Bi₄Au₃Nd₃ (No. 220), Cu in an interstitial position, in the growth that favours it most / ML-r²SCAN+rVV10 with HSE06 band edges (remark: further charges may be stable) / defect formation enthalpy with the Fermi energy at midgap 1.12 eV
amorphous (TeO₂)₀.₅₉₈(Bi₂O₃)₀.₂₂(ZrO₂)₀.₁₂₂(HfO₂)₀.₀₆₁ / ML-r²SCAN+rVV10 (remark: a learned potential made the glass) / formation energy relative to the pure elements -1.59 eV per atom
Co(0001) contact to monolayer WSSe (Se side down) / ML-r²SCAN+rVV10 with HSE06 band edges (remark: this method failed a lab check) / electron Schottky barrier 0.87 eV
TbNbO4 (C2/c) / ML-HSE06 (remark: 4f levels left out) / predicted band gap 5.27 eV
bilayer AcI3 / ML-r²SCAN+rVV10 (remark: this method failed a lab check) / interfacial work of separation 0.207 J m-2
Ga₄Li₃Cs₆F₂₁ (No. 31) / ML-r2SCAN / formation energy -3.10 eV per atom
PbWO₄(001) covered by TiN(001) / ML-r²SCAN+rVV10 (remark: this method failed a lab check) / ideal work of separation (W_sep) 0.89 J m-2
manganese (Mn) (No. 213), dilute Al dopant / ML-r2SCAN / enthalpy of solution from the pure element -0.66 eV
ScZnF₅ (No. 15) / ML-r2SCAN (remark: without LO-TO splitting) / highest phonon wavenumber at q = 0 (without LO–TO splitting) 595 cm⁻¹
Mo₇Tc₇InTi₂C₁₅ (No. 14), neutral C vacancy, C-rich / ML-r2SCAN / formation energy E_f 0.24 eV
Cs3SnS3 (C2/m) / ML-r²SCAN+rVV10 / electron band mass 0.81 m0
CaB₂S₄ (No. 14) / ML-HSE06 / electronic dielectric constant 5.04